Compound	Method	Remark	Threshold shift [V]
SiO<sub>2</sub>/HfO<sub>2</sub> (amorphous, oxide dipole layer with Ca/Sn = 75/25)	ML-DFT (r2SCAN)	a learned potential made the glass; this method failed a lab check; the HfO2 is largely crystalline	-0.691
amorphous SiO<sub>2</sub>/HfO<sub>2</sub> gate stack with 3.6×10¹⁴ cations/cm² in its SmO_x dipole layer	ML-DFT (r2SCAN)	a learned potential made the glass; this method failed a lab check; the HfO2 is largely crystalline	-0.492
amorphous SiO2/HfO2 with an oxide layer of 75% Ga and 25% Ce	ML-DFT (r2SCAN)	a learned potential made the glass; this method failed a lab check; the HfO2 is largely crystalline	-0.109
amorphous SiO2/HfO2 with an oxide layer of 75% B and 25% Po	ML-DFT (r2SCAN)	a learned potential made the glass; this method failed a lab check; the HfO2 is largely crystalline	-0.756
amorphous SiO<sub>2</sub>–HfO<sub>2</sub> dielectric stack incorporating an interlayer of actinium oxide	ML-DFT (r2SCAN)	a learned potential made the glass; this method failed a lab check; the HfO2 is largely crystalline	-0.599
SiO<sub>2</sub>/HfO<sub>2</sub> (amorphous, oxide dipole layer with Lu/In = 75/25)	ML-DFT (r2SCAN)	a learned potential made the glass; this method failed a lab check; the HfO2 is largely crystalline	-0.193
SiO<sub>2</sub>/HfO<sub>2</sub> (amorphous, oxide dipole layer with Zr/Ti = 75/25)	ML-DFT (r2SCAN)	a learned potential made the glass; this method failed a lab check; the HfO2 is largely crystalline	-0.063
amorphous SiO<sub>2</sub>/HfO<sub>2</sub> with a mixed-oxide dipole layer (50% Gd, 50% Tm, 3.6×10¹⁴ cations/cm²)	ML-DFT (r2SCAN)	a learned potential made the glass; this method failed a lab check; the HfO2 is largely crystalline	-0.345
amorphous SiO2/HfO2 with an oxide layer of 75% Ce and 25% Dy	ML-DFT (r2SCAN)	a learned potential made the glass; this method failed a lab check; the HfO2 is largely crystalline	-0.458
SiO<sub>2</sub>/HfO<sub>2</sub> (amorphous, oxide dipole layer with Be/Ge = 50/50)	ML-DFT (r2SCAN)	a learned potential made the glass; this method failed a lab check; the HfO2 is largely crystalline	0.089
SiO<sub>2</sub>/HfO<sub>2</sub> (amorphous, oxide dipole layer with Ti/W = 75/25)	ML-DFT (r2SCAN)	a learned potential made the glass; this method failed a lab check; the HfO2 is largely crystalline	-0.150
SiO<sub>2</sub>/HfO<sub>2</sub> (amorphous, oxide dipole layer with Cs/Mg = 50/50)	ML-DFT (r2SCAN)	a learned potential made the glass; this method failed a lab check; the HfO2 is largely crystalline	-1.381
SiO<sub>2</sub>/HfO<sub>2</sub> (amorphous, oxide dipole layer with B/Bi = 50/50)	ML-DFT (r2SCAN)	a learned potential made the glass; this method failed a lab check; the HfO2 is largely crystalline	-0.603
SiO<sub>2</sub>/HfO<sub>2</sub> (amorphous, oxide dipole layer with La/Be = 75/25)	ML-DFT (r2SCAN)	a learned potential made the glass; this method failed a lab check; the HfO2 is largely crystalline	-0.515
amorphous SiO<sub>2</sub>/HfO<sub>2</sub> with a mixed-oxide dipole layer (50% Ga, 50% La, 3.6×10¹⁴ cations/cm²)	ML-DFT (r2SCAN)	a learned potential made the glass; this method failed a lab check; the HfO2 is largely crystalline	-0.357
amorphous SiO2/HfO2 with an oxide layer of 75% Nb and 25% Be	ML-DFT (r2SCAN)	a learned potential made the glass; this method failed a lab check; the HfO2 is largely crystalline	-0.119